Predictions of a model fitted to DFT for possibly hypothetical materials:

FeO₆SbV (P4₂nm) / ML-r²SCAN+U (remark: without LO-TO splitting) / top zone-centre optical mode 787 cm^-1
Cu₂S₂SiTe₂Zn (P1) / ML-r²SCAN and r²SCAN+rVV10 / static relative permittivity 11
Ni4CuGa3 (Cmmm) / ML-r²SCAN / shear modulus of elasticity 60 GPa
(100) Hf₆NZr₂ surface (C2/c) / ML-r²SCAN / vacuum work function 3.6 eV
AlGaRhTi₃ (P4₁32) / ML-r²SCAN / shear modulus of elasticity 73 GPa
Hf6CuBi2 (P-62m), Bi and Cu on each other's sites, charge: 0 / ML-r²SCAN / total energy change on exchanging the positions of two nearby atoms 1.8 eV
(011̄5) CrGa₂ScSi₂ surface (R3̄m) / ML-LDA / vacuum work function 4.4 eV
AlAs₄GaGeHg (I4̄) / ML-r²SCAN / E_f -0.3 eV atom⁻¹